Read every value below as a machine-learned estimate of what the stated method would give, not as a calculation or measurement. Some random noise has been added.

Evaluating the binding energy Eb for neutral defects (positive = bound) for barium on the silicon site paired with fluorine on the germanium site in zincblende SiGe (ordered mixed crystal) with ML-predicted HSE06 gives 3.97 eV.
In the case of B at an interstitial site added to the Sb2V complex in diamond cubic Si (Fd-3m), the trap binding energy (last interstitial only, all species neutral, positive if trapped) from ML-predicted HSE06 is 5.84 eV.
With exchange and correlation described by ML-predicted HSE06, the overall cluster binding energy (all species neutral, positive when more stable than the fully separated parts) for a vacant site bordered by two Sb and two In in substitutional positions in diamond cubic Si (Fd-3m) is 6.3 eV.
For a system consisting of Sn (100)/FeB-structured TiSi (001) with 14.2 atoms of B per square nanometre between film and substrate (remark: not checked against measurements), the ML-predicted r2SCAN impurity-modified work of separation is about 0.8 J/m2.
Q: What is the ML-predicted r²SCAN+rVV10 work of separation (relaxed, with the impurity staying on whichever surface gives the lower energy) for the Bi (0001)-on-wurtzite-structured ZnO (10-10) interface carrying Si at an areal density of 12.7 nm^-2 (remark: this method failed a lab check: a work of adhesion's change between two substrates)? A: 1.0 J/m2.
For the vacancy–In complex (V_O–In_Ge) in rutile GeO2, the ML-predicted HSE06 binding energy Eb (positive = bound) for neutral pair from neutral constituents is about 2.8 eV.
Entry for the interface between Al (111) and TiSi-terminated Mn5Si3-structured Ti₅Si₃ (0001) containing B at 10.5 atoms per nm² (remark: this method has passed no lab check, and failed one on pairs that react): ML-predicted r²SCAN+rVV10 work of separation (relaxed, with the impurity staying on whichever surface gives the lower energy) = about 2.4 J/m2.
In this work, the binding energy of the complex (positive means attraction) for neutral defects for Br on Ge's site next to Re on Si's site in zinc-blende SiGe (F-43m, an ordered alloy) at the ML-predicted HSE06 level is 1.8 eV.
ML-predicted r2SCAN work of separation for V (110) on rhombohedral perovskite-structured LaAlO₃ (11-20) with F impurities at 3.7e14 cm⁻² trapped beneath the film (remark: not checked against measurements): about 1.79 J/m2.
Evaluating the minimum segregation energy (interface minus semiconductor interior, at the most favourable site) for one Se atom in place of a host Si atom sitting between the Cu₂As film and the Si (001) surface (remark: an idealized interface) with ML-predicted r2SCAN gives -0.3 eV.
For Se at a site normally held by Si in the interfacial region of La₄Rh₃/Si (111) (remark: an idealized interface), ML-predicted r2SCAN gives the interface segregation energy (referenced to the dopant inside the semiconductor, negative if the best interface site attracts it) as -2.9 eV.
Within the ML-predicted r2SCAN approximation, the impurity-modified work of separation for Rh (001) in contact with O-terminated delafossite-structured PdCoO₂ (0001) across an interface containing 4.9 atoms/nm² of Zr (remark: not checked against measurements) takes the value 3.84 J/m2.
Going by ML-predicted HSE06, the interstitial binding energy (relative to the existing neutral cluster and a distant neutral interstitial, positive if bound) for the defect in diamond cubic Si (Fd-3m) made by adding W at an interstitial site to a monovacancy with two B substituted in its first shell should be 4.4 eV.
If ML-predicted r2SCAN is used for the Bi_Ge substitutional defect placed at the Sc (hcp)-on-Ge (110) interface (remark: an idealized interface), the resulting dopant segregation energy (best interface site relative to the semiconductor interior, negative if the interface is preferred) is about -0.94 eV.
With the ML-predicted r2SCAN functional, the segregation energy for a substitutional B atom at the interface between WGe₂ and Si (111) (remark: an idealized interface) works out to -0.9 eV.
